Compound & Symmetry & Functional & Remark & Result \\
\hline
amorphous Sb30Si14Se56 & - & an ML model of a learned potential & - & mass density 4.44 g/cm3 \\
aluminum silicide AlSi3 & Pmma & ML-LDA & - & G 49 GPa \\
calcium platinum palladium phosphide Ca2Pt7PdP3 & I-4m2 & ML-r²SCAN & - & G 54 GPa \\
Tl2Ge2S5 & C2/c & ML-r2SCAN+rVV10 & - & predicted energy gap 2.33 eV \\
Si0.59Zn0.18Ti0.15Zr0.08Ox glass & - & ML-r2SCAN+rVV10 & a learned potential made the glass & mass density 3.07 g/cm3 \\
amorphous Zr0.37Ti0.31Se0.32 & - & ML-r²SCAN & a learned potential made the glass & DC dielectric constant 18.5 \\
Fe2P/Si(001) metal-semiconductor junction & - & ML-r2SCAN with HSE06 band edges & this method failed a lab check & electron Schottky barrier 0.49 eV \\
cesium zinc silver sulfide CsZn2Ag5S3 & I4/mmm & ML-HSE & - & predicted energy gap 0.27 eV \\
single-layer GaTe on a W(110) electrode & - & ML-r2SCAN+rVV10 & - & unrelaxed W_sep 1.35 J m⁻² \\
MgAg14B8Pd3 & C2/m & ML-r²SCAN & - & bulk elastic modulus 123 GPa \\
La3Y3Re2Rh6W2 (111) surface & Cmm2 & ML-r²SCAN & - & surface energy per unit area 1.64 J m⁻² \\
ordered Cd0.25Zn0.75Se & Pmn2_1 & ML-HSEsol & - & predicted energy gap 2.19 eV \\
Ba6Y6O25 & C2/m & ML-r²SCAN & - & average linear thermal expansion coefficient at 300 K 12.4 ×10⁻⁶ K⁻¹ \\
monoclinic Ni5Ge3(001)/tetragonal Ni3P(110) & - & ML-r2SCAN+rVV10 & this method failed a lab check & work of separation W_sep 3.05 J m⁻² \\
single-layer ZrNCl on a Ni(110) electrode & - & ML-r2SCAN+rVV10 with HSE06 band edges & this method failed a lab check & electron Schottky barrier 0.00 eV \\
lanthanum nickel rhodium antimonide La2NiRh3Sb4 & P-4m2 & ML-r²SCAN & - & plasma frequency 3.79 eV \\